- amorphous Ge29As13Te58: ML-r2SCAN+rVV10 (remark: a learned potential made the glass) density 5.32 g cm⁻³
- amorphous 57HfO2-21.2La2O3-21.8TiO2 (mol%): ML-r2SCAN+rVV10 (remark: a learned potential made the glass) density 7.31 g cm⁻³
- amorphous La63Y25Zr8Ni4 oxynitride with 49% N: ML-r2SCAN+rVV10 (remark: a learned potential made the glass) density 5.80 g cm⁻³
- amorphous 23.4Y2O3-18.4Ta2O5-32.6ZrO2-25.5HfO2 (mol%): ML-r2SCAN+rVV10 (remark: a learned potential made the glass) density 6.94 g cm⁻³
- amorphous Hf62B25Co13: ML-r2SCAN meta-GGA (remark: a learned potential made the glass) density 12.67 g cm⁻³
- amorphous 66Ta2O5-18Al2O3-16Y2O3 (mol%): ML-r2SCAN+rVV10 (remark: a learned potential made the glass) density 6.83 g cm⁻³
- amorphous Ni73Al12Nb12W3: ML-r2SCAN meta-GGA (remark: a learned potential made the glass) density 8.72 g cm⁻³
- amorphous B0.48Al0.27Si0.25O0.589N0.691: ML-r2SCAN+rVV10 (remark: a learned potential made the glass) density 2.52 g cm⁻³